non-crystalline 53SnO$_2$–38ZnO–9WO$_3$ (mol%) / ML-r²SCAN (remark: a learned potential made the glass) / dielectric constant κ (static) 15.0